MgMn2Al3Pt2 (P4/mmm) / ML-DFT-r2SCAN (remark: probably metallic, and in good metals electrons carry most of the heat) / minimum phonon thermal conductivity: 0.91 W m-1 K-1
tetragonal FeAuSi (P4/nmm) / ML-DFT-r2SCAN (remark: probably metallic, and in good metals electrons carry most of the heat) / minimum phonon thermal conductivity: 0.751 W m-1 K-1
cubic NbTaMoCo (F-43m) / ML-DFT-r2SCAN (remark: probably metallic, and in good metals electrons carry most of the heat) / minimum phonon thermal conductivity: 0.98 W m-1 K-1
tetragonal CaZn2Ga2 (I4/mmm) / ML-DFT-r2SCAN (remark: probably metallic, and in good metals electrons carry most of the heat) / minimum phonon thermal conductivity: 0.774 W m-1 K-1